Formula; Symmetry; Method; me* [m₀]
Br₂F₄H₅O₆Rb; P2₁/c; ML-r2SCAN; 4.1
BaMo₄O₁₆Y₂; C2/c; ML-r2SCAN; 6.8
CsH₄LiMg; Cm; ML-r2SCAN; 0.65
AgScSe2; P-3m1; ML-r2SCAN; 0.68